Estimated by a model fitted to DFT

wurtzite ZnO (P63mc), vacancy of Zn next to interstitial N
functional: estimated HSE06
remark: shallow levels aren't counted
charge-state transition level (-1/0) under the CBM: 0.88 eV

wurtzite GaN (P63mc), Mg on Ga's site next to interstitial Fe
functional: surrogate HSE06
remark: shallow levels aren't counted
donor ionization energy (0/+1): 1.73 eV